A fitted model's guesses (not calculations).

We ran ML-r2SCAN+rVV10 on monoclinic Zr<sub>2</sub>Ge<sub>2</sub>Te<sub>3</sub>O<sub>3</sub> (space group C2/m) and found that its estimated E<sub>g</sub> is 0.40 eV.